Estimates, from a fitted model

# ML-estimated formation enthalpy [eV atom⁻¹]; ML-estimated room-temperature thermal conductivity [W/(m K)]
CdI, -0.51 0.74
ISbO (Pnma), -0.93 1.48
gold monosulfide, -0.04 4.08
CuSiMoH$_{6}$O$_{9}$, -1.55 2.12
MgK$_{2}$Br$_{6}$, -1.55 0.68
Sc4TeP6O24, -2.86 4.49
Cd$_{2}$Pt$_{3}$Se$_{8}$, -0.41 2.45
Au$_{2}$Ge, 0.00 19.2